Estimates, from a fitted model

For each compound: ML-estimated effective mass of electrons [m₀]; ML-estimated bulk modulus B [GPa]; ML-estimated bandgap [eV]; ML-estimated highest phonon frequency [cm-1]; ML-estimated formation enthalpy [eV/atom]
KNa3Mn3Cl10, 5.7, 23.3, 4.94, 283, -1.85
cubic Al0.28Ga0.72P (F-43m, cubic), 0.362, 87, 2.35, 432, -0.60
BaSm4In2S10, 0.54, 71, 2.04, 349, -1.90
Zn0.69Cd0.31Se, 0.131, 60, 2.28, 225, -0.81
MnHgS2, 0.497, 50.1, 1.91, 325, -0.63
Zn2CdAs2, 0.103, 62, 0.55, 213, -0.22
Ba3In2As4, 0.339, 39.3, 0.85, 211, -0.97
GaOCl (P3m1), 0.389, 33.7, 5.00, 757, -1.88
Zn2InGaTe5, 0.221, 35.6, 1.56, 215, -0.50
Ge0.9Fe0.1Te, 0.415, 38.9, 0.57, 180, -0.18
Zn2CdO3, 0.197, 128, 2.69, 565, -1.61
Cd0.87Mn0.58In1.1Sn0.45O4, 0.236, 157, 2.27, 659, -1.80
CdSnAs0.1P1.9, 0.067, 63, 1.11, 349, -0.18
RhAsS4, 0.96, 36.5, 1.45, 450, -0.36
ZnCr2Te4, 0.308, 57, 0.61, 251, -0.47
Al2K3Sb3, 0.448, 21.2, 1.25, 337, -0.49
Sr2GeS4, 0.67, 39.0, 3.11, 420, -1.64
Cd2FeS3, 1.98, 59, 1.80, 334, -0.67
Tb2Se5O13, 1.71, 41.8, 4.38, 897, -1.75
GdIn3As2P2, 0.089, 65, 0.80, 311, -0.61
Cs3Gd3Ag4SnS10, 1.10, 37.5, 2.54, 335, -1.34
AsPS, 0.86, 14.0, 2.05, 504, -0.18
Ca3Cu2Bi2Sb2, 0.320, 45.4, 0.33, 211, -0.66
InGaNi3O6, 0.302, 188, 2.94, 683, -1.63